Surrogate-model predictions

formula, method, remark, ideal work of separation (W_sep) [J/m^2]
Ir₂P(100) [Fm3̄m]/GaP(110) [F4̄3m], ML-estimated r2SCAN+rVV10, this method failed a lab check: work of separation, 4.2